Output of a DFT surrogate (not simulated directly)

ML-r²SCAN run on non-crystalline PTeS (atomic ratio P:Te:S = 6:23:71) (remark: a learned potential made the glass) finished: static k value = 11.1
ML-r²SCAN+U+rVV10 run on Na2MoCl6 (R-3) finished: valence-band hole effective mass = 3.8 m_e